Approximate values from a learned model (not calculations):

At the ML-r2SCAN+rVV10 level, amorphous Fe57Ge23In11Ga9 oxide (remark: a learned potential made the glass) shows an elastic modulus (E) of 92 GPa.
At the ML-r2SCAN+rVV10 level, P<sub>22</sub>Te<sub>56</sub>Se<sub>22</sub> glass (remark: a learned potential made the glass) shows an elastic modulus (E) of 18.0 GPa.
At the ML-r2SCAN+rVV10 level, C<sub>49</sub>N<sub>30</sub>Zr<sub>21</sub> glass (ρ = 2.791 g/cm³) (remark: a learned potential made the glass) shows an elastic modulus (E) of 283 GPa.
At the ML-r2SCAN+rVV10 level, Ge<sub>37</sub>Te<sub>57</sub>S<sub>6</sub> glass (remark: a learned potential made the glass) shows an elastic modulus (E) of 23.5 GPa.
According to ML-r2SCAN+rVV10, 51ZrO<sub>2</sub>–24.1Al<sub>2</sub>O<sub>3</sub>–13.8La<sub>2</sub>O<sub>3</sub>–11HfO<sub>2</sub> glass (mol%) (remark: a learned potential made the glass) has an elastic modulus (E) of 123 GPa.
At the ML-r2SCAN+rVV10 level, amorphous Ta73Zr22Ir5 oxide (remark: a learned potential made the glass) shows an elastic modulus (E) of 99 GPa.
According to ML-r2SCAN+rVV10, 82.4TiO<sub>2</sub>–7Ta<sub>2</sub>O<sub>5</sub>–10.7SiO<sub>2</sub> glass (mol%) (remark: a learned potential made the glass) has an elastic modulus (E) of 109 GPa.
At the ML-r²SCAN level, P<sub>76</sub>B<sub>17</sub>Ni<sub>7</sub> glass (remark: a learned potential made the glass; the modulus is about 15% above a fully relaxed glass's) shows an elastic modulus (E) of 71 GPa.
At the ML-r2SCAN+rVV10 level, Sb<sub>24</sub>Si<sub>15</sub>Te<sub>61</sub> glass (remark: a learned potential made the glass) shows an elastic modulus (E) of 18.5 GPa.
According to ML-r²SCAN, amorphous Ca63Mg32La5 (remark: a learned potential made the glass; the modulus is about 15% above a fully relaxed glass's) has an elastic modulus (E) of 20.3 GPa.
At the ML-r2SCAN+rVV10 level, amorphous Ge18Sb12Se70 (remark: a learned potential made the glass) shows an elastic modulus (E) of 15.2 GPa.
According to ML-r2SCAN+rVV10, amorphous P74Ta15Al11 oxide (remark: a learned potential made the glass) has an elastic modulus (E) of 60 GPa.
At the ML-r2SCAN+rVV10 level, amorphous Zn55Te33La7In5 oxide (remark: a learned potential made the glass) shows an elastic modulus (E) of 64 GPa.
According to ML-r2SCAN+rVV10, Ge<sub>12</sub>Te<sub>69</sub>Se<sub>19</sub> glass (remark: a learned potential made the glass) has an elastic modulus (E) of 18.0 GPa.
According to ML-r2SCAN+rVV10, 49.3Al<sub>2</sub>O<sub>3</sub>–29.9HfO<sub>2</sub>–20.9SiO<sub>2</sub> glass (mol%) (remark: a learned potential made the glass) has an elastic modulus (E) of 141 GPa.
At the ML-r2SCAN+rVV10 level, amorphous In34Al30Zn24Sb12 oxide (remark: a learned potential made the glass) shows an elastic modulus (E) of 113 GPa.
At the ML-r2SCAN+rVV10 level, 85WO<sub>3</sub>–15TiO<sub>2</sub> glass (mol%) (remark: a learned potential made the glass) shows an elastic modulus (E) of 41.9 GPa.
At the ML-r2SCAN+rVV10 level, 54.4BaO–26.6Ta<sub>2</sub>O<sub>5</sub>–11.4TiO<sub>2</sub>–7.6GeO<sub>2</sub> glass (mol%) (remark: a learned potential made the glass) shows an elastic modulus (E) of 57 GPa.
According to ML-r2SCAN+rVV10, 76.5SnO<sub>2</sub>–17.3Al<sub>2</sub>O<sub>3</sub>–6.2In<sub>2</sub>O<sub>3</sub> glass (mol%) (remark: a learned potential made the glass) has an elastic modulus (E) of 138 GPa.
At the ML-r2SCAN+rVV10 level, amorphous Si77Ni23 oxynitride with 14% N (remark: a learned potential made the glass) shows an elastic modulus (E) of 87 GPa.
At the ML-r2SCAN+rVV10 level, 72SiO<sub>2</sub>–28TiO<sub>2</sub> glass (mol%) (remark: a learned potential made the glass) shows an elastic modulus (E) of 63 GPa.
According to ML-r2SCAN+rVV10, Si<sub>15</sub>Se<sub>62</sub>Te<sub>23</sub> glass (remark: a learned potential made the glass) has an elastic modulus (E) of 13.8 GPa.
According to ML-r2SCAN+rVV10, 87.6SrO–12.4Al<sub>2</sub>O<sub>3</sub> glass (mol%) (remark: a learned potential made the glass) has an elastic modulus (E) of 61 GPa.
At the ML-r2SCAN+rVV10 level, 61.1HfO<sub>2</sub>–28.5Sc<sub>2</sub>O<sub>3</sub>–10.4La<sub>2</sub>O<sub>3</sub> glass (mol%) (remark: a learned potential made the glass) shows an elastic modulus (E) of 129 GPa.
According to ML-r2SCAN+rVV10, amorphous In63Si19Mg18 oxide (remark: a learned potential made the glass) has an elastic modulus (E) of 103 GPa.
At the ML-r2SCAN+rVV10 level, C<sub>40</sub>B<sub>38</sub>N<sub>22</sub> glass (ρ = 2.304 g/cm³) (remark: a learned potential made the glass) shows an elastic modulus (E) of 245 GPa.
At the ML-r2SCAN+rVV10 level, amorphous Ge29Ga30Se41 (remark: a learned potential made the glass) shows an elastic modulus (E) of 53 GPa.
At the ML-r2SCAN+rVV10 level, 69.5Ta<sub>2</sub>O<sub>5</sub>–15.3ZrO<sub>2</sub>–15.3HfO<sub>2</sub> glass (mol%) (remark: a learned potential made the glass) shows an elastic modulus (E) of 98 GPa.
According to ML-r²SCAN, Ni<sub>58</sub>Si<sub>19</sub>B<sub>23</sub> glass (remark: a learned potential made the glass; the modulus is about 15% above a fully relaxed glass's) has an elastic modulus (E) of 156 GPa.
According to ML-r2SCAN+rVV10, As<sub>33</sub>Sb<sub>18</sub>Al<sub>14</sub>Te<sub>35</sub> glass (remark: a learned potential made the glass) has an elastic modulus (E) of 28.3 GPa.
According to ML-r2SCAN+rVV10, 28.2La<sub>2</sub>O<sub>3</sub>–37.2BaO–34.6SiO<sub>2</sub> glass (mol%) (remark: a learned potential made the glass) has an elastic modulus (E) of 61 GPa.
According to ML-r2SCAN+rVV10, 71ZrO<sub>2</sub>–21.5SiO<sub>2</sub>–7.5Sc<sub>2</sub>O<sub>3</sub> glass (mol%) (remark: a learned potential made the glass) has an elastic modulus (E) of 123 GPa.